Estimates for ideal, clean interfaces

F-43m InP (110) deposited on I-42m Cu₂CdGeTe₄ (110) / ML-r²SCAN+rVV10 / work of separation 0.83 J/m²
Ti-terminated Ti₅Si₃ (0001)–Au (111) interface / ML-r²SCAN+rVV10 (remark: this method has passed no lab check, and failed one on pairs that react) / work of separation 3.33 J/m²
Fm-3m Au (110) deposited on Pna2₁ BiInO₃ (100) / ML-r²SCAN+rVV10 (remark: this method failed a lab check: work of separation) / work of separation 1.08 J/m²
CaSnO₃ (001)–La (001) interface / ML-r²SCAN+rVV10 (remark: this method failed a lab check: a work of adhesion's change between two substrates) / work of separation 3.19 J/m²
P6/mmm YCo₅ (10-10) deposited on R-3m CdCN₂ (11-20) / ML-r²SCAN+rVV10 (remark: this method failed a lab check: work of separation) / work of separation 1.74 J/m²
P6/mmm VB2(10-11) on Fm-3m Fe3Si(100) / ML-r²SCAN+rVV10 / work of separation 4.37 J/m²
P-6m2 GaSe (0001) deposited on I4₁/amd ZrSiO₄ (100) / ML-r²SCAN+rVV10 / work of separation 0.28 J/m²
Al₂SiO₅ (101)–RuAl (110) interface / ML-r²SCAN+rVV10 (remark: this method failed a lab check: a work of adhesion's change between two substrates) / work of separation 1.03 J/m²
Fd-3m LaRu₂ (110) deposited on P-3m1 Ta₂C (01-11) / ML-r²SCAN+rVV10 / work of separation 3.99 J/m²
P6₃/mmc Os (10-10) deposited on Fd-3m Ge (100) / ML-r²SCAN+rVV10 (remark: this method failed a lab check: work of separation) / work of separation 3.44 J/m²
Pm-3n W(100) on C2/m TaAs2(20-1) / ML-r²SCAN+rVV10 / work of separation 3.6 J/m²
Pm-3m Na3OCl(110) on Pnma LaGaO3(001) / ML-r²SCAN+rVV10 / work of separation 0.79 J/m²
Fm-3m YP(100) on P-4m2 InGaAs2(001) [zincblende (100)] / ML-r²SCAN+rVV10 (remark: this method failed a lab check: work of separation) / work of separation 1.19 J/m²
P4/mcc NbTe₄ (100) deposited on P6₃/mmc Tc (0001) / ML-r²SCAN+rVV10 / work of separation 1.66 J/m²
Fd-3m Si (110) deposited on P-43m Cu₃VS₄ (110) / ML-r²SCAN+rVV10 / work of separation 1.31 J/m²
Pm-3m RuAl (111) deposited on P6₃/mmc Tb (0001) / ML-r²SCAN+rVV10 / work of separation 4.45 J/m²
P63/mmc WS2(0001) on F-43m GaAs(111)B / ML-r²SCAN+rVV10 / work of separation 0.33 J/m²
I4/mcm Ta2Si(112) on P4/mmm NbIr(101) / ML-r²SCAN+rVV10 / work of separation 4.69 J/m²
I4/mmm In (101) deposited on I-4 Zr₃Te (110) / ML-r²SCAN+rVV10 / work of separation 3.01 J/m²
P6₃/mmc C (0001) deposited on P6₃/mmc Li₃P (10-10) / ML-r²SCAN+rVV10 (remark: this method failed a lab check: work of separation) / work of separation 0.27 J/m²
Fm-3m TiN (100) deposited on P4/nmm NdOCl (001) / ML-r²SCAN+rVV10 (remark: this method failed a lab check: work of separation) / work of separation 0.42 J/m²
Fm-3m ThP (100) deposited on F-43m CdSe (100) / ML-r²SCAN+rVV10 (remark: this method failed a lab check: work of separation) / work of separation 1.29 J/m²
Im-3m Na (111) deposited on Fd-3m LiZn (111) / ML-r²SCAN+rVV10 / work of separation 0.66 J/m²
Pm-3m VRh₃ (100) deposited on Im-3m V (100) / ML-r²SCAN+rVV10 / work of separation 5.01 J/m²
Pm-3n Mo3Ge(111) on Pbam Y4C5(100) / ML-r²SCAN+rVV10 / work of separation 2.35 J/m²
Pnma NiSi (001) deposited on I-42d CaGeN₂ (110) / ML-r²SCAN+rVV10 (remark: this method failed a lab check: work of separation) / work of separation 2.44 J/m²
P2₁/c MoO₂ (010) deposited on P6₃/mmc Os (10-11) / ML-r²SCAN+rVV10 / work of separation 2.76 J/m²
Fm-3m HfN(100) on R-3m CdCl2(0001) / ML-r²SCAN+rVV10 (remark: this method failed a lab check: work of separation) / work of separation 0.83 J/m²
Fm-3m RbBr(100) on P63/mmc InGaO3(0001) / ML-r²SCAN+rVV10 / work of separation 0.25 J/m²
Pnma CaSnO₃ (100) deposited on Pnma YF₃ (010) / ML-r²SCAN+rVV10 / work of separation 1.44 J/m²
Fm-3m ThN(111) on I4/mcm W2B(101) / ML-r²SCAN+rVV10 / work of separation 3.89 J/m²
P6₃/mmc Mg (10-10) deposited on P6/mmm SrPd₅ (0001) / ML-r²SCAN+rVV10 / work of separation 3.87 J/m²